According to ML-r²SCAN+rVV10, Mg4MnTe5 (I-4) has an electron effective mass of 1.47 m_e.

According to ML-r²SCAN, without spin-orbit coupling, over all directions, KNbAs2 (P63/mmc) has an electron effective mass of 0.57 m_e.

According to ML-r²SCAN+U, SnNiCo2F8 (P2221) has an electron effective mass of 9.8 m_e.

At the ML-r²SCAN+rVV10 level, MgInCl3 (Pnma) shows an electron effective mass of 0.65 m_e.

According to ML-r²SCAN+rVV10, without spin-orbit coupling, over all directions, ordered Mg0.5Zn0.5Br2 (R-3m) has an electron effective mass of 0.36 m_e.

According to ML-r2SCAN meta-GGA, KNdP4O12 (C2/c) has an electron effective mass of 0.54 m_e.

According to ML-r2SCAN meta-GGA, ErMoO4Br (P-1) has an electron effective mass of 1.76 m_e.

According to ML-r2SCAN meta-GGA, Tl2RhF5 (C2/c) has an electron effective mass of 1.53 m_e.